Machine-learning estimates, not calculations

FeGa3 (111) covered by BaF2 (111)
functional: ML-r²SCAN+rVV10
separation work: 0.56 J/m^2

Mg3Nb6O11 (11-20) covered by CsAu (110)
functional: ML-r²SCAN+rVV10
separation work: 1.36 J/m^2

Fm-3m Al(100) on Ia-3 Pr2O3(100)
functional: ML-r²SCAN+rVV10
remark: this method failed a lab check: work of separation
separation work: 1.18 J/m^2

TbHg (110) covered by Cd (10-11)
functional: ML-r²SCAN+rVV10
separation work: 1.75 J/m^2

Rh (111) coating on Ti-terminated Ti2AlC (0001) (211 MAX structure)
functional: ML-r²SCAN+rVV10
remark: this method has passed no lab check, and failed one on pairs that react
ideal work of separation (W_sep): 6.13 J/m^2

Sc(0001) on MgB2(10−11) (aluminium diboride structure)
functional: ML-r²SCAN+rVV10
remark: this method has passed no lab check, and failed one on pairs that react
ideal work of separation (W_sep): 3.58 J/m^2

Ca4P2O (001) covered by Ta2C (10-10)
functional: ML-r²SCAN+rVV10
remark: this method failed a lab check: work of separation
separation work: 1.97 J/m^2

C2/m NbSb2(20-1) on Pm-3m HoTl(100)
functional: ML-r²SCAN+rVV10
separation work: 2.5 J/m^2

P63/mmc Co(10-11) on C2/m Ni3Sn4(100)
functional: ML-r²SCAN+rVV10
separation work: 3.06 J/m^2

I-42d CuGaS2(110) on P42/nmc ZrO2(100)
functional: ML-r²SCAN+rVV10
separation work: 1.32 J/m^2

β-Co (110) covered by YGe (001)
functional: ML-r²SCAN+rVV10
separation work: 2.63 J/m^2

Fm-3m Li3Sb(111) on Fddd RuAl2(001)
functional: ML-r²SCAN+rVV10
separation work: 1.15 J/m^2